Surrogate-model predictions

surrogate r2SCAN+rVV10 gives Be(0001) on VB(111) (CrB structure) (remark: this method has passed no lab check, and failed one on pairs that react) an ideal work of separation of 4.33 J m⁻².

surrogate r2SCAN+rVV10 gives a Pt (001) coating on Ta₂B (101) (CuAl2 structure) (remark: this method has passed no lab check, and failed one on pairs that react) an ideal work of separation of 5.97 J m⁻².

surrogate r2SCAN+rVV10 gives a Cu₃Au (111) coating on HfO₂ (101) (tetragonal zirconia structure) (remark: this method failed a lab check: a work of adhesion's change between two substrates) an ideal work of separation of 0.83 J m⁻².

surrogate r2SCAN+rVV10 gives Mo₅Si₃ (100) [I4/mcm] on top of K₂SnCl₆ (100) [Fm3̄m] (remark: this method failed a lab check: work of separation) an ideal work of separation of 1.24 J m⁻².